Rough figures, taken from calculations and perturbed at random.

With the approximate HSE06 with spin–orbit coupling functional, the CBO (second layer relative to the first layer) for In₀.₃₁₂₅Al₀.₃₁₂₅Ga₀.₃₇₅As/InGaAs (In fraction 0.25) grown on In₀.₆₂₅Ga₀.₃₇₅P(001) works out to -0.28 eV.
With exchange and correlation described by approximate HSE06 with spin–orbit coupling, the CBO (second layer relative to the first layer) for AlAs/Al0.5625Ga0.4375As0.6875P0.3125 on GaAs(001) is 0.24 eV.
We consider GaPSb (Sb fraction 0.6875)/AlPSb (Sb fraction 0.625) grown on InP(001), for which the approximate HSE06 with spin–orbit coupling CBO (second layer relative to the first layer) is about 0.07 eV.
Modelling InSb/In0.8125Ga0.1875Sb on InSb(001) (remark: a layer has next to no gap) with approximate HSE06 with spin–orbit coupling, one finds that the CBO (second layer relative to the first layer) is -0.11 eV.
Approximate HSE06 with spin–orbit coupling predicts the CBO (second layer relative to the first layer) for In0.75Al0.25P/InAs0.1875P0.8125 on InP(001) to be -0.5 eV.
For ZnTe/Hg₀.₆₈₇₅Cd₀.₃₁₂₅S₀.₆₈₇₅Te₀.₃₁₂₅ grown on ZnTe(001), the CBO (second layer relative to the first layer) expected from approximate HSE06 with spin–orbit coupling is about -1.9 eV.
This section concerns In0.125Ga0.875N/GaN on GaN(0001), whose CBO (second layer relative to the first layer) in approximate HSE06 with spin–orbit coupling is 0.5 eV.
For the CBO (second layer relative to the first layer) for β-In0.5Ga1.5O3/β-AlIn0.5Ga0.5O3 on β-In0.5Ga1.5O3(001), the approximate dielectric-dependent hybrid with spin–orbit coupling value is about 0.23 eV.
Approximate dielectric-dependent hybrid with spin–orbit coupling predicts the CBO (second layer relative to the first layer) for PbZrO₃/SrSnO₃ grown on SrSnO₃(001) (remark: this method failed a lab check: barrier for electrons) to be -0.8 eV.
We report the approximate HSE06 with spin–orbit coupling CBO (second layer relative to the first layer) for InP/In₀.₆₂₅Al₀.₃₇₅As₀.₆₂₅P₀.₃₇₅ grown on InP(110) as 0.17 eV.
Approximate HSE06 with spin–orbit coupling predicts the CBO (second layer relative to the first layer) for AlAsSb (Sb fraction 0.25)/InGaAs (In fraction 0.625) grown on In₀.₆₂₅Ga₀.₃₇₅As(001) to be -0.8 eV.
